{"compound": "C26H38Ge2N4", "space_group": "P-1", "method": "ML-r2SCAN+rVV10", "formation energy [eV atom⁻¹]": -0.1}
{"compound": "Ba3P4(010)/Bi2TeO5(100) interface", "method": "ML-r2SCAN+rVV10 with HSE06 band edges", "valence band offset (Ba3P4 relative to Bi2TeO5) [eV]": 2.2}
{"compound": "Ni(111)/MgO(110)", "method": "ML-r2SCAN+rVV10 with HSE06 band edges", "electron injection barrier [eV]": 3.2}
{"compound": "SrTe2Zn2", "space_group": "I4/mmm", "system": "Te migration by the interstitial mechanism, path: the easiest", "method": "ML-r2SCAN on a learned potential's paths", "activation barrier for hopping [eV]": 0.3}